Properties predicted by machine learning for real and hypothetical materials (not first-principles results).

ML-DFT-r2SCAN run on monoclinic LiTm(SO4)2 (P21/m, No. 11) finished: static dielectric constant = 7.0
ML-HSE06, on the structure from r2SCAN+U run on Ba5Cr3O13 (P21) finished: electronic permittivity = 3.58
ML-DFT-r2SCAN run on Be10Te3W4N18 (P-43m), temperature: 300 finished: mean lattice thermal conductivity with one isotope of each element at 300 K by the Boltzmann equation in r2SCAN = 24.5 W/(m K)
ML-DFT-r2SCAN run on ZrIr3/GaN(000-1) Schottky contact finished: interface energy = 1.45 J/m²
ML-RPBE run on hexagonal BaPt5 (P6/mmm, No. 191), (10-10) facet finished: adsorption energy of H by RPBE = -0.57 eV
ML-DFT-r2SCAN run on orthorhombic AcMgH5 (Cmcm, No. 63) finished: mean electron effective mass = 0.57 electron masses
ML-DFT-r2SCAN run on tetragonal La2NiIr4As3 (P-4m2, No. 115), V_Ir[0], Ir-rich conditions finished: formation energy = 0.29 eV
ML-HSE06+SOC run on ZnS/Mg0.6875Hg0.3125S heterojunction on a (110) AlP substrate (remark: this method failed a lab check) finished: hole barrier from the first layer into the second = 0.03 eV
ML-r2SCAN with HSE06 band edges run on InP (P63mc), interstitial P (remark: further charges may be stable) finished: transition level above valence band (0/-1) = 1.14 eV
ML-DFT-r2SCAN run on VN on Ge(110) finished: interface energy = 1.09 J/m²
ML-r2SCAN+rVV10 with HSE06 band edges run on WO3(010)/Pt(001) interface finished: electron barrier = 0.14 eV
ML-DFT-r2SCAN run on cubic Fr3ScGe2F12 (Fm-3m, No. 225) finished: hole mass = 4.0 m_e
ML-r2SCAN+rVV10 with HSE06 band edges run on Rh2O3(100)/InGaAs2(112) [zincblende (110)] heterojunction finished: valence offset (film less substrate) = -0.75 eV
ML-DFT-r2SCAN run on cubic Fe15Ti (Pm-3m, No. 221) finished: bulk modulus = 171 GPa
ML-DFT-r2SCAN run on trigonal Sr3InTi2O9 (P-3m1, No. 164), (0001) facet finished: work function = 4.91 eV
ML-DFT-r2SCAN run on hexagonal CrCuC (P63mc, No. 186) finished: formation energy = 0.17 eV per atom